{"compound": "GaN–SnTe2 interface", "method": "ML-r2SCAN with hybrid band edges", "remark": "a learned potential made the glass; this method failed a lab check", "CBO (SnTe2 relative to GaN) [eV]": 0.6}
{"compound": "amorphous Ho2O3 on Si", "method": "ML-r2SCAN with hybrid band edges", "remark": "a learned potential made the glass; this method failed a lab check; 4f levels left out", "CBO (Ho2O3 relative to Si) [eV]": 1.5}
{"compound": "amorphous SiZrS4 on 4H-SiC", "method": "ML-r2SCAN with hybrid band edges", "remark": "a learned potential made the glass; this method failed a lab check", "CBO (SiZrS4 relative to 4H-SiC) [eV]": 0.7}
{"compound": "Ge–Ti0.8Ga0.2O1.9 interface", "method": "ML-r2SCAN with hybrid band edges", "remark": "a learned potential made the glass; this method failed a lab check", "CBO (Ti0.8Ga0.2O1.9 relative to Ge) [eV]": 1.2}
{"compound": "1L-WS2–Ca0.9Si0.1O1.1 interface", "method": "ML-r2SCAN with hybrid band edges", "remark": "a learned potential made the glass; this method failed a lab check", "CBO (Ca0.9Si0.1O1.1 relative to WS2) [eV]": 3.0}
{"compound": "1L-MoS2–Si3N4 interface", "method": "ML-r2SCAN with hybrid band edges", "remark": "a learned potential made the glass; this method failed a lab check", "CBO (Si3N4 relative to MoS2) [eV]": 1.8}
{"compound": "1L-WS2–Ga2Zr2O7 interface", "method": "ML-r2SCAN with hybrid band edges", "remark": "a learned potential made the glass; this method failed a lab check", "CBO (Ga2Zr2O7 relative to WS2) [eV]": 1.1}
{"compound": "4H-SiC–Zn0.8Hf0.2O1.2 interface", "method": "ML-r2SCAN with hybrid band edges", "remark": "a learned potential made the glass; this method failed a lab check", "CBO (Zn0.8Hf0.2O1.2 relative to 4H-SiC) [eV]": -1.2}
{"compound": "GaN–Zn0.6Hf0.4O1.46N0.16 interface", "method": "ML-r2SCAN with hybrid band edges", "remark": "a learned potential made the glass; this method failed a lab check", "CBO (Zn0.6Hf0.4O1.46N0.16 relative to GaN) [eV]": 0.8}
{"compound": "4H-SiC–Nb0.8Hf0.2O2.4 interface", "method": "ML-r2SCAN with hybrid band edges", "remark": "a learned potential made the glass; this method failed a lab check", "CBO (Nb0.8Hf0.2O2.4 relative to 4H-SiC) [eV]": -0.1}
{"compound": "amorphous Dy2Si2O7 on 4H-SiC", "method": "ML-r2SCAN with hybrid band edges", "remark": "a learned potential made the glass; this method failed a lab check; 4f levels left out", "CBO (Dy2Si2O7 relative to 4H-SiC) [eV]": 1.6}
{"compound": "Ge7Sn–Nb2O5 interface", "method": "ML-r2SCAN with hybrid band edges", "remark": "a learned potential made the glass; this method failed a lab check", "CBO (Nb2O5 relative to Ge7Sn) [eV]": 1.4}
{"compound": "GaN–Sr0.6Zr0.4O1.4 interface", "method": "ML-r2SCAN with hybrid band edges", "remark": "a learned potential made the glass; this method failed a lab check", "CBO (Sr0.6Zr0.4O1.4 relative to GaN) [eV]": 1.7}
{"compound": "InGaAs2–Al0.7Si0.3O1.65 interface", "method": "ML-r2SCAN with hybrid band edges", "remark": "a learned potential made the glass; this method failed a lab check", "CBO (Al0.7Si0.3O1.65 relative to InGaAs2) [eV]": 3.7}
{"compound": "4H-SiC–Dy0.9Sc0.1O1.5 interface", "method": "ML-r2SCAN with hybrid band edges", "remark": "a learned potential made the glass; this method failed a lab check; 4f levels left out", "CBO (Dy0.9Sc0.1O1.5 relative to 4H-SiC) [eV]": -0.2}
{"compound": "InP–Sm2O3 interface", "method": "ML-r2SCAN with hybrid band edges", "remark": "a learned potential made the glass; this method failed a lab check; 4f levels left out", "CBO (Sm2O3 relative to InP) [eV]": 2.1}